* La5Si3 (P63/mcm, no. 193): ML-r²SCAN shear modulus G 28.7 GPa
* InAs (110)/ZnSnAs2 (110): ML-r2SCAN+rVV10 with HSE06 band edges valence band lineup (film measured from the substrate) -0.12 eV
* Fm-3m SnTe(100) on P-43m Cu3NbSe4(100): ML-r2SCAN+rVV10 with HSE06 band edges valence band lineup (film measured from the substrate) 1.36 eV
* SrLuGaSiO6 (P21/c): ML-r²SCAN hole eff. mass 7.1 m_e
* FrGaSb4O12 (C2/m, no. 12): ML-r²SCAN high-frequency dielectric constant ε∞ 3.56
* BaO2 (C2/c), interstitial H: ML-r2SCAN with HSE06 band edges (remark: further charges may be stable) (+1/0) thermodynamic transition level above the valence band edge 1.19 eV
* LiP (lithium monophosphide) (Pnnm, no. 58), point defect V_Li⁰, Li-rich: ML-r²SCAN formation energy E_f 1.99 eV
* LaYO3 (Pnma), at 300 K: ML-r2SCAN+rVV10 isotopically pure lattice thermal conductivity 2.25 W m⁻¹ K⁻¹
* a-(Sc2O3)0.44(Ta2O5)0.32(Nb2O5)0.24: ML-r2SCAN with HSE06's shift (remark: a learned potential made the glass; this method failed a lab check) predicted Tauc gap energy ET 4.50 eV
* Hf2N2S (P21/m, no. 11), point defect H_i: an ML model of the study of a defect (r2SCAN+rVV10, against HSE06's band edges) (remark: further charges may be stable) defect formation enthalpy at mid-gap EF under the growth conditions most favourable to the defect 1.10 eV
* AgBeGaTe3 (Cm), (101) surface: ML-RPBE E_ads(O) from RPBE 0.59 eV
* HfTiCSb (Ibam, no. 72): ML-r²SCAN shear modulus G 54 GPa
* CoO (cobaltous oxide) (P63mc, no. 186), Co and O on each other's sites, charge: 0: ML-r2SCAN+U energy cost of swapping two nearby atoms 11.84 eV
* BaGe3As8Se16 (Fdd2, no. 43): ML-r2SCAN+rVV10 effective mass of electrons 0.73 m_e
* MgGa2/Ge (111) Schottky junction: ML-r2SCAN with HSE06 band edges (remark: this method failed a lab check) ΦBn 0.56 eV
* a-(MgO)0.695(SiO2)0.235(Sc2O3)0.07: an ML model of a learned potential mass per unit volume 3.00 g/cm3
* Ir (111) in contact with YTaO4 (010): ML-r2SCAN+rVV10 with HSE06 band edges ΦBn 1.60 eV
* Ia-3 Sc2O3(110) on Fd-3m C(110): ML-r2SCAN+rVV10 with HSE06 band edges valence band lineup (film measured from the substrate) -2.01 eV
* LaPr3Ag4Rh4 (P-3m1, no. 164): ML-r²SCAN plasma frequency ωp 3.05 eV
* La8IrSe4S3 (R-3m, no. 166): ML-r2SCAN+rVV10 bulk modulus B0 75 GPa
* BaCrGaAg2O5 (P-1, no. 2), (120) face, from the bulk band edges: ML-HSE VBM depth below vacuum 5.25 eV
* KAg2Br4 (C2/c): ML-r2SCAN+rVV10 predicted band gap 0.00 eV
* BaAl4O7 (Pnma, no. 62), point defect Cl_O, growth conditions giving the lowest defect formation energy: ML-r2SCAN with HSE06 band edges (remark: further charges may be stable) defect formation energy at mid-gap 0.33 eV
* Mn2Al2Te3S (C2): ML-r2SCAN and r2SCAN+rVV10 static εr 9.1